Neural-network predictions for possibly hypothetical materials.

Crystal & Symmetry & Method & Estimated VBM–CBM gap [eV] \\
\hline
Sn2Fe6Ge3TeAs12 & I-4, tetragonal & ML-HSE06 hybrid DFT & 0.7 \\
NbTi2BiK2O9 & Pmm2, orthorhombic & ML-HSE06 hybrid DFT & 3.7 \\
ZnI2 & R-3m, rhombohedral & ML-HSE06 hybrid DFT & 3.2 \\
Y8Nb9Ni3Ge16Ir4 & P3m1, trigonal & ML-HSE06 hybrid DFT & 0.0 \\
ScZrY3GeTe9 & Fdd2, orthorhombic & ML-HSE06 hybrid DFT & 1.1 \\
TeRuPb4Cl6 & P-1, triclinic & ML-G0W0 with spin-orbit coupling & 1.9 \\
MgYLi4N3 & C222, orthorhombic & ML-G0W0 with spin-orbit coupling & 3.5 \\
SrTlGaSe2S2 & C2 & ML-HSE06 hybrid DFT & 2.1 \\
PuAl2BeN4 & I-42m, tetragonal & ML-HSE06 hybrid DFT & 1.9 \\
Cu7Ba2O18 & P-1, triclinic & ML-HSE06 hybrid DFT & 0.9 \\
SnGa2La2 & C2/c, monoclinic & ML-HSE06 hybrid DFT & 0.0 \\
SrSnLuMnTe4 & P2/m & ML-HSE06 hybrid DFT & 1.3 \\
AcY2RhWO9 & P3 & ML-DD-r2SCANH with spin-orbit coupling & 3.6 \\
BiAg6F12 & P-1, triclinic & ML-HSE06 hybrid DFT & 0.6 \\
PdZnSnF6 & P42nm, tetragonal & ML-HSE06 hybrid DFT & 2.5 \\
Ru2Zn2SeS7 & Pmm2, orthorhombic & ML-HSE06 hybrid DFT & 1.5 \\